Surrogate-model predictions

[ML-predicted r2SCAN+rVV10] F-43m BAs(110) on P21 Te2O5(10-1): work of separation = 2.19 J/m²
[ML-predicted r2SCAN+rVV10] Mo3Si(110)/Li3NbO4(110) interface (remark: this method failed a lab check: work of separation): work of separation = 1.63 J/m²
[ML-predicted r2SCAN+rVV10] IrGe(011)/Sr(10-10) interface: work of separation = 2.46 J/m²
[ML-predicted r2SCAN+rVV10] Pm-3m YB6(110) on Amm2 BaTiO3(010) (remark: this method failed a lab check: work of separation): work of separation = 1.99 J/m²
[ML-predicted r2SCAN+rVV10] Sc2C(01-11)/SrMg2As2(10-11) interface (remark: this method failed a lab check: work of separation): work of separation = 1.04 J/m²
[ML-predicted r2SCAN+rVV10] Ba(110)–NbN(110) (rock salt type) interface (remark: this method has passed no lab check, and failed one on pairs that react): work of separation = 2.37 J/m²
[ML-predicted r2SCAN+rVV10] CaI2(0001)/hexagonal MoTe2(0001) interface: work of separation = 0.17 J/m²
[ML-predicted r2SCAN+rVV10] Al(110)/NdB3O6(10-1) interface (remark: this method failed a lab check: work of separation): work of separation = 0.68 J/m²
[ML-predicted r2SCAN+rVV10] ZrN(100)/ScRh3(110) interface: work of separation = 3.2 J/m²
[ML-predicted r2SCAN+rVV10] LaMg(110)/CoAl2O4(111) interface (remark: this method failed a lab check: work of separation): work of separation = 2.26 J/m²
[ML-predicted r2SCAN+rVV10] Pt(001)–InTaO4(−111) (wolframite type) interface (remark: this method failed a lab check: a work of adhesion's change between two substrates): work of separation = 1.28 J/m²
[ML-predicted r2SCAN+rVV10] PdCu3(100)/Zn(0001) interface: work of separation = 2.76 J/m²
[ML-predicted r2SCAN+rVV10] P63/mmc Zr(0001) on R3m BaTiO3(11-20) (remark: this method failed a lab check: work of separation): work of separation = 2.59 J/m²
[ML-predicted r2SCAN+rVV10] TaAs2(10-1)/TiSi2(010) [Cmcm] interface: work of separation = 2.29 J/m²
[ML-predicted r2SCAN+rVV10] Nb3Sn(110)/V2B3(010) interface: work of separation = 5.12 J/m²
[ML-predicted r2SCAN+rVV10] TaNi3(001)/Si2N2O(100) interface (remark: this method failed a lab check: work of separation): work of separation = 2.85 J/m²
[ML-predicted r2SCAN+rVV10] Pt2Si(101)/YNi2(110) interface: work of separation = 3.92 J/m²
[ML-predicted r2SCAN+rVV10] MgAg(110)/Mo5Si3(101) interface: work of separation = 2.45 J/m²
[ML-predicted r2SCAN+rVV10] WC(10-11)/Bi2In4S9(001) interface (remark: this method failed a lab check: work of separation): work of separation = 2.58 J/m²
[ML-predicted r2SCAN+rVV10] Re(10-10)/Ti2GaN(0001) interface: work of separation = 5.32 J/m²
[ML-predicted r2SCAN+rVV10] NbB2(10-11)/Cs(110) interface: work of separation = 0.94 J/m²
[ML-predicted r2SCAN+rVV10] NdS(100)/NbFeSb(110) interface (remark: this method failed a lab check: work of separation): work of separation = 1.72 J/m²
[ML-predicted r2SCAN+rVV10] Ta2GaC(0001)/YB12(111) interface: work of separation = 8.09 J/m²
[ML-predicted r2SCAN+rVV10] Fm-3m Pt(111) on Fm-3m Rb2PtCl6(111) (remark: this method failed a lab check: work of separation): work of separation = 0.7 J/m²
[ML-predicted r2SCAN+rVV10] YB12(100)/HoS(100) interface: work of separation = 2.18 J/m²
[ML-predicted r2SCAN+rVV10] Nb(110)–HfGeO4(001) (scheelite type) interface (remark: this method failed a lab check: a work of adhesion's change between two substrates): work of separation = 2.98 J/m²
[ML-predicted r2SCAN+rVV10] LaSF(001)/Li3Sb(100) interface: work of separation = 0.85 J/m²
[ML-predicted r2SCAN+rVV10] V3B2(100)/Ti2O(01-11) interface: work of separation = 4.6 J/m²
[ML-predicted r2SCAN+rVV10] Nb5Ge3(110)/RbAu(110) interface (remark: this method failed a lab check: work of separation): work of separation = 1.4 J/m²
[ML-predicted r2SCAN+rVV10] Fm-3m YP(100) on Fm-3m Rh(111): work of separation = 2.91 J/m²
[ML-predicted r2SCAN+rVV10] RhSi(100)/MgCO3(10-14) interface (remark: this method failed a lab check: work of separation): work of separation = 0.39 J/m²
[ML-predicted r2SCAN+rVV10] LaH2(110)/orthorhombic SrZrO3(001) interface (remark: this method failed a lab check: work of separation): work of separation = 1.29 J/m²